Estimates, from a fitted model

For each compound: ML-estimated stiffness coefficient C11 [GPa]; ML-estimated modulus of rigidity [GPa]; ML-estimated tensile modulus [GPa]
Cd2In, 65 10.0 28
ErNi2B2C2, 330 90 230
Sr(HO)2, 90 19.6 48
Co2.72Nb0.28, 270 84 230
Zn0.475Fe0.475O, 220 53 140
GaSbS4, 39 13.4 33
Ce2SeF4, 160 40.3 110
NaZr3F13, 100 23.7 60